Learned estimates of DFT results for possibly hypothetical materials (not first-principles results):

[ML-r2SCAN meta-GGA] Ba6AuIn7O16 in I-42d, temperature: 300: isotropic average of the lattice thermal conductivity tensor at 300 K without isotopic disorder (phonon Boltzmann equation, r2SCAN meta-GGA) = 0.84 W/m·K
[ML-r2SCAN+rVV10 with HSE06 band edges] hexagonal InP in P6₃mc, hexagonal, S replacing P (S_{P}) (remark: further charges may be stable): (+1/0) defect level above the top of the valence band = 1.46 eV
[an ML model of a learned potential] amorphous Se87Al13 oxide: density ρ = 3.57 g/cm3
[ML-r2SCAN meta-GGA] Nb3Ga on InAlAs2(001): interfacial energy = 0.42 J/m2